(100) RhPdGa$_2$ surface in Pmma by ML-DFT-r2SCAN -> WF 4.8 eV
Mg$_9$TeAs$_6$Se$_2$ in Cmm2 by ML-r2SCAN+rVV10 -> predicted bandgap 1.1 eV
a-Si$_{47}$B$_{44}$O$_9$ (at.%, density 2.314 g/cm³) by ML-r2SCAN+rVV10 (remark: a learned potential made the glass) -> tensile modulus 144 GPa
KTaO$_3$/LaAl$_x$Sc$_{1-x}$O$_3$ (x = 0.5) heterostructure on AgNbO$_3$(001) by an ML model of a dielectric-dependent hybrid + spin-orbit coupling (remark: this method failed a lab check) -> ΔE$_v$ (first layer relative to the second layer) -0.1 eV
VPd$_4$Au$_3$ in P4/mmm by ML-DFT-r2SCAN -> incompressibility 168 GPa
LaGe/AlGaN$_2$ (000$\bar{1}$) by ML-r2SCAN with HSE06 band edges (remark: this method failed a lab check) -> Schottky barrier height for electrons 2.2 eV
LaPS4 in I41/acd, Mg on La's site by ML-DFT-HSE06 (remark: further charges may be stable) -> ε(+1/0) − E$_v$ 0.6 eV
a-Ge$_{37}$Te$_8$S$_{55}$ (at.%) by ML-DFT-HSE06 (remark: a learned potential made the glass) -> predicted electronic gap not counting tail states 2.4 eV
(130) YPu$_4$O$_{10}$ surface in I4/m by ML-DFT-r2SCAN -> WF 4.8 eV
ScB$_{12}$/4H-SiC (000$\bar{1}$) by ML-r2SCAN with HSE06 band edges (remark: this method failed a lab check) -> Schottky barrier height for electrons 1.9 eV
β-Al$_x$In$_{1-x}$GaO$_3$ (x = 0.75)/β-(Al$_x$Ga$_{1-x}$)$_2$O$_3$ (x = 0.625) heterostructure on β-Al$_{1.25}$Ga$_{0.75}$O$_3$($\bar{2}$01) by an ML model of a dielectric-dependent hybrid + spin-orbit coupling (remark: this method failed a lab check) -> ΔE$_c$ (second layer relative to the first layer) 0.6 eV
YbNiB$_3$O$_7$ in Cmme, neutral O vacancy defect, O-rich conditions by ML-r2SCANh -> formation enthalpy 4.6 eV
Zn$_3$Sm$_2$Sb$_4$ in P3m1 by ML-r2SCAN+rVV10 -> ΔH$_f$ -0.6 eV per atom
RbNaMgO$_2$ in C2/c, at T = 300 K by ML-DFT-r2SCAN -> κ$_L$ (isotopically pure) 2.9 W/(m·K)
(0001) Ti$_8$Sb surface in R$\bar{3}$ by ML-r2SCAN+rVV10 -> WF 4.2 eV
La2NiPdPt in P21/m by ML-DFT-r2SCAN -> ΔH$_f$ -0.8 eV per atom